Calculated results with some random noise added

A Nb-for-Hf substitution complexed with a S-for-O substitution (Nb_Hf–S_O) in monoclinic hafnium oxide (P21/c, No. 14) was studied in approximate HSE (remark: a level of Nb_Hf–S_O may be missing), where its transition level above valence band (+5/+3) equals 1.38 eV.
A vacancy on the Si sublattice complexed with a F interstitial (V_Si–F_i) in 4H-silicon carbide was studied in approximate HSE (remark: v_Si–F_i can rearrange into a lower defect), where its transition level above valence band (0/-1) equals 2.06 eV.
A C-for-O substitution complexed with a Ti-for-In substitution (C_O–Ti_In) in bixbyite indium oxide (Ia-3, No. 206) was studied in approximate HSE, where its transition level above valence band (+2/+1) equals 2.28 eV.
Substitutional Sb complexed with substitutional Se (Sb_Si–Se_Si) in diamond cubic silicon (Fd-3m, No. 227) was studied in approximate HSE, where its transition level above valence band (+2/+1) equals -0.35 eV.
A F-for-O substitution complexed with a Zr-for-La substitution (F_O–Zr_La) in hexagonal lanthanum oxide (P-3m1, No. 164) was studied in approximate HSE, where its transition level above valence band (+2/+1) equals 4.5 eV.
A Li-for-Al substitution (Li_Al) in alpha-alumina (R-3c, No. 167) was studied in approximate HSE, where its transition level above valence band (-1/-2) equals 1.56 eV.
Within approximate HSE, Be on Al's site next to Be on Al's site in wurtzite AlN (P63mc) (remark: the host may rearrange around Be_Al–Be_Al(+1)) is found to have a binding energy (positive if they attract) (Be_Al(0) + Be_Al(0) + h⁺ → Be_Al–Be_Al(+1)) of 0.55 eV.
Within approximate HSE, substitutional Be (Be_C) in cubic diamond (carbon) is found to have a transition level above valence band (+1/0) of 0.42 eV.